Machine-learning estimates, not calculations

formula	functional	work of separation [J/m²]
NbP (001) (I4_1md) on a CoSi (100) (P2_13) substrate	estimated r2SCAN+rVV10	4.22